Estimates from a network trained on simulations (not simulated directly):

With an ML model of the study of adsorption in HSE06+D4 (starting from r²SCAN's structures), we obtain for the (10-1) surface plane of Zr4Hf5B5 (space group C2/c) an adsorption energy of N by HSE06+D4 of -3.6 eV. Calculations on CaCuZnMnSe4 (space group Pc) with ML-HSE06 hybrid DFT yield an estimated band gap of 0.2 eV. Calculations on a hexagonal Pd2Si(11-21)/trigonal CaMg2As2(0001) stack with ML-r²SCAN+rVV10 with HSE06 band edges (remark: this method failed a lab check) yield an electron barrier of 1.1 eV. Calculations on ZnIn2Cu (space group Imm2) with ML-r2SCAN meta-GGA yield a plasma frequency of 7.7 eV. Calculations on FrBrF3 (space group I4/mmm) with ML-r2SCAN meta-GGA yield an energy of formation of -1.7 eV/atom. With ML-r²SCAN+rVV10, we obtain for the C49-structured ZrSi2(001)–Tl(0001) interface (remark: this method failed a lab check) a work of separation of 1.2 J/m². With ML-r2SCAN meta-GGA, we obtain for CdCu2GeTe2S2 (space group Fmm2) an energy of formation of -0.3 eV/atom. Calculations on the Ti(Pd) alloy at 450 K with ML-r2SCAN meta-GGA yield a free energy of segregation to grain boundaries of -0.3 eV.